Approximate values: calculated results with some random noise added.

If approximate HSE06 is used for interstitial sodium at the interface of GaAs grown on (001)-oriented germanium (1.55×10¹⁴ per cm²), the resulting energy of segregation from the germanium interior to the interface is about -0.05 eV.
The value we adopt for the approximate r2SCAN interfacial segregation energy relative to bulk Si0.75Ge0.25 of sulfur substituted for germanium or silicon at the interface of Si0.75Ge0.25 grown on Si(110) (0.6×10¹⁴ per cm²) (remark: the alloy is an ordered stand-in) is 0.0 eV.
Entry for interstitial copper at the interface of GaAs grown on (001)-oriented germanium (1.55×10¹⁴ per cm²) (remark: another sort of site lies lower): approximate r2SCAN interfacial segregation energy relative to bulk GaAs = about -0.23 eV.
With exchange and correlation described by approximate HSE06, the energy of segregation from the germanium interior to the interface for Cl as an interstitial at the interface of GaAs on Ge(001) (1.55×10¹⁴ per cm²) (remark: another sort of site lies lower) is -0.20 eV.
For interstitial F at the In0.5Al0.5As/InP(001) interface (1.43×10¹⁴ per cm²), the interfacial segregation energy relative to bulk In0.5Al0.5As expected from approximate HSE06 is 0.03 eV.
